These calculated values have been blurred a little, so none is exact

[approximate HSE06] 4H-silicon carbide (space group P6_3mc, no. 186), N substitutional on C complexed with a S substitutional on C (remark: at or just beyond a band edge in HSE06): (1-/0) defect level above the top of the valence band = 2.85 eV
[approximate HSE06] wurtzite gallium nitride, F substitutional on N complexed with a Mg substitutional on Ga: (1-/1+) defect level above the top of the valence band = 2.32 eV
[approximate HSE06] corundum (aluminum oxide), Si substitutional on Al complexed with a Zn substitutional on Al (remark: some electrons of Si_Al–Zn_Al(-4) may be the host's own; Si_Al–Zn_Al(-4) may not be converged): (4-/2-) defect level above the top of the valence band = 8.2 eV
[approximate HSE06] zirconium silicate (ZrSiO4) (space group I4_1/amd, no. 141), La substitutional on Zr complexed with an Y substitutional on Zr: (1-/0) defect level above the top of the valence band = 0.49 eV
[approximate HSE06] cubic gallium arsenide, Se substitutional on As complexed with a vacant As site (remark: the host may rearrange around Se_As–v_As(0); Se_As–v_As(-2) can rearrange into a lower defect; Se_As–v_As can rearrange into a lower defect): (2-/0) defect level above the top of the valence band = 0.83 eV
[approximate HSE06] hexagonal lanthana, Si substitutional on La complexed with a vacant La site (remark: the host may rearrange around Si_La–v_La(-4); Si_La–v_La(-4) may not be converged; Si_La–v_La can rearrange into a lower defect): (4-/2-) defect level above the top of the valence band = 4.58 eV
[approximate HSE06] ordered Hf0.5Zr0.5O2 (space group Pc, no. 7), F substitutional on O complexed with a Ti substitutional on Hf, alloy with ordered site occupancy: (1+/2+) defect level above the top of the valence band = 0.19 eV
[approximate HSE06] monoclinic HfO2 (space group P21/c), Al on Hf's site next to S on O's site (remark: Al_Hf–S_O(+7) has rearranged away from the named sites; the host may rearrange around Al_Hf–S_O(+7); Al_Hf–S_O(+7) may not be converged; the host may rearrange around Al_Hf–S_O(+5); Al_Hf–S_O(+5) may not be converged; a level of Al_Hf–S_O may be missing): (5+/7+) defect level above the top of the valence band = 0.73 eV
[approximate HSE06] wurtzite zinc oxide (space group P6_3mc, no. 186), N substitutional on O complexed with a vacant O site: (1-/1+) defect level above the top of the valence band = 2.03 eV
[approximate HSE06] sphalerite zinc selenide, vacant Se site complexed with a H interstitial defect (remark: at or just beyond a band edge in HSE06): (1+/3+) defect level above the top of the valence band = -0.34 eV
[approximate HSE06] sphalerite-type cadmium telluride, tellurium divacancy: (0/2+) defect level above the top of the valence band = 1.7 eV
[approximate HSE06] rhombohedral LAO (space group R-3c, no. 167), vacant La site: (1-/0) defect level above the top of the valence band = 0.54 eV
[approximate HSE06] monoclinic zirconium dioxide (space group P2_1/c, no. 14), oxygen divacancy (remark: at or just beyond a band edge in HSE06): (3-/2-) defect level above the top of the valence band = 5.08 eV
[approximate HSE06] IGZO (InGaZnO4) (space group P2/m, no. 10), Sn substitutional on Ga complexed with a vacant O site, alloy with ordered site occupancy: (1+/3+) defect level above the top of the valence band = 0.84 eV
[approximate HSE06] c-indium(III) oxide, Ga substitutional on In complexed with a vacant In site: (1-/0) defect level above the top of the valence band = 2.57 eV
[approximate HSE06] diamond (carbon), substitutional S complexed with substitutional Si: (1-/0) defect level above the top of the valence band = 5.03 eV